Estimates for ideal, clean interfaces

Ti3O (0001)/MnTiO3 (0001) interface / ML-r²SCAN+rVV10 (remark: this method failed a lab check: work of separation) / work of separation 3.63 J/m²
ScPdSb (110)/MgF2 (100) interface / ML-r²SCAN+rVV10 / work of separation 0.57 J/m²
GaP (100)/La4Ti3O12 (10-14) interface / ML-r²SCAN+rVV10 / work of separation 1.34 J/m²
CdZnTe2 (100) [zincblende (110)]/HgCdTe2 (112) [zincblende (110)] interface / ML-r²SCAN+rVV10 / work of separation 0.76 J/m²
RhTe (10-10)/BaB2Se6 (001) interface / ML-r²SCAN+rVV10 (remark: this method failed a lab check: work of separation) / work of separation 0.29 J/m²
Fd-3m Lu2Sn2O7(110) on C2221 Y3TaO7(100) / ML-r²SCAN+rVV10 / work of separation 1.44 J/m²
film of Fe (110) on Si-ended V3Si (111) / ML-r²SCAN+rVV10 (remark: this method has passed no lab check, and failed one on pairs that react) / work of separation 4.25 J/m²
δ-NbN (100)/TlF3 (010) interface / ML-r²SCAN+rVV10 (remark: this method failed a lab check: work of separation) / work of separation 4.17 J/m²
P63/mmc MnAs(10-11) on Fm-3m AcH2(111) / ML-r²SCAN+rVV10 / work of separation 1.62 J/m²
Pm-3m FeNi3(100) on P-3m1 Ti2O(0001) / ML-r²SCAN+rVV10 / work of separation 6.28 J/m²
LuPd (100)/TiGa3 (001) interface / ML-r²SCAN+rVV10 / work of separation 2.95 J/m²
cubic HfO2 (111)/CsBr (110) interface / ML-r²SCAN+rVV10 / work of separation 0.39 J/m²
Pm-3m Cu3Au(100) on P-3m1 BaMg2P2(0001) / ML-r²SCAN+rVV10 (remark: this method failed a lab check: work of separation) / work of separation 1.68 J/m²
TiRu (100)/Na2HgO2 (001) interface / ML-r²SCAN+rVV10 (remark: this method failed a lab check: work of separation) / work of separation 4.29 J/m²
I41/amd SrCu2O2(100) on R-3 ZnSnF6(01-12) / ML-r²SCAN+rVV10 / work of separation 0.68 J/m²
P63/mmc Ta2GaC(0001) on I4/mmm Hf3Te2(001) / ML-r²SCAN+rVV10 / work of separation 1.74 J/m²